Properties predicted by machine learning for known or invented materials

Ba₃GeP (P2₁/m) | ML-r2SCAN+rVV10 | ħω_p,min: 0.48 eV
Hf₂Ga₄C₅ (R3̄m) | ML-r²SCAN | ħω_p,min: 1.07 eV
Mg₂GeWN₄ (P2/m) | ML-r²SCAN | ħω_p,min: 1.07 eV
Ba₃Yb₃Si₉Ag₂Au₁₀ (Cm) | ML-r²SCAN | ħω_p,min: 1.72 eV
Zr3Bi2Sb4Pd27 (P4/mmm) | ML-r²SCAN | ħω_p,min: 1.86 eV
ThMg (Pbcm) | ML-r²SCAN | ħω_p,min: 2.11 eV
Al₉Fe₃Sn₄Au₁₆ (R3̄m) | ML-r²SCAN | ħω_p,min: 3.08 eV
Ba₂PdP₃ (Pmm2) | ML-r²SCAN | ħω_p,min: 1.70 eV
YAg₃Pd₆Rh₂ (I4/m) | ML-r²SCAN | ħω_p,min: 2.74 eV
Cu₂FeF₆ (Cm) | ML-r2SCAN+U | ħω_p,min: 0.08 eV
Al3Nb4 (Pcc2) | ML-r²SCAN | ħω_p,min: 2.30 eV
SrAgAl₂Si (Imm2) | ML-r²SCAN | ħω_p,min: 3.02 eV